{"compound": "Ti6ON2", "space_group": "P-31m", "method": "ML-r²SCAN", "electron-phonon resistivity at 300 K [uOhm cm]": 55}